{"formula": "rhombohedral Mo3HfC2N2 (01-18) surface", "sg": "#166", "xc": "ML-RPBE", "ΔE_H (RPBE) [eV]": -0.66}
{"formula": "monoclinic Hf2CuP (100) surface", "sg": "#11", "xc": "ML-RPBE", "ΔE_O (RPBE) [eV]": -1.92}
{"formula": "a-BScS3/GaN gate stack", "xc": "ML-r2SCAN with hybrid band edges", "remark": "a learned potential made the glass; this method failed a lab check", "conduction band offset (CBO, the insulator relative to the semiconductor) [eV]": 1.66}
{"formula": "Er3CuCoAs4", "sg": "P-6", "case": "neutral Er vacancy, Er-rich", "xc": "ML-r2SCAN+rVV10", "energy of formation [eV]": 4.93}
{"formula": "In/c-BN(110)", "xc": "ML-r2SCAN with HSE06 band edges", "remark": "this method failed a lab check", "barrier height Φ_Bn [eV]": 2.02}
{"formula": "monoclinic Y4V3Ga20Pd (130) surface", "sg": "#8", "xc": "ML-DFT (r2SCAN)", "work function [eV]": 4.12}
{"formula": "amorphous Si75Ta16Y9 oxynitride with 40% N", "xc": "ML-DFT (r2SCAN)", "remark": "a learned potential made the glass", "ΔE_form [eV atom⁻¹]": -2.14}
{"formula": "CuZn(110) on TiAl-ended antiperovskite-type Ti3AlN(001)", "xc": "ML-r2SCAN+rVV10", "remark": "this method failed a lab check", "ideal work of separation (W_sep) [J/m2]": 2.87}